Estimates, from a fitted model

# ML-estimated heat conductivity [W/m·K]; ML-estimated energy of formation [eV per atom]
GaGeTe3 = 1.0 -0.27
BaAl2GeO6 = 2.9 -3.1
CeBiSe2O = 0.8 -1.8
Nb0.15Ta0.85N0.99 = 46 -1.2
Al4SnPt2S11 = 2.7 -0.9
SmFe4O12 = 3.5 -1.6
Si2Bi = 14 0.09
Ba4Hf3O10 (No. 69) = 3.1 -3.6
BaZrGe2O7 (No. 14) = 2.1 -2.8
Ba0.69Sr0.31SnO3 (No. 62) = 3.5 -2.6
Al3SbSe3 = 2.1 -0.8
Tl0.3Eu0.7ScO3 = 3.2 -3.4
Ba0.3La0.001F2.7 (No. 225) = 1.1 -1.3
FeN3 = 13 0.48
Pb0.6Sn0.4S = 0.54 -0.52
Al2CoSi2 = 23 -0.33
BaLiAs = 2.0 -1.1
Ce0.91La0.09O1.915 = 8 -3.8
Ag3PBr6 = 0.28 -0.47
Er4LuNbCd4S14 = 1.4 -1.6
SmGaO3 = 6.1 -3.1
BaIn4Se7 (No. 7) = 0.54 -0.9
LiTe3As = 1.0 -0.33
Er2Bi2Lu2Si6O21 = 2.2 -3.1
Mg2Ge0.21C0.79 = 6.5 -0.14
YNi4B2 = 24 -0.51
Sr4RuO6 = 2.6 -2.7
Tb6Ga12Te24Se2S = 0.79 -0.9
PSSn = 2.2 -0.35
Hf6FeN2 (No. 189) = 13 -1.0
CsSeAgO2 = 0.62 -1.0
Al2GeO5 = 8 -2.9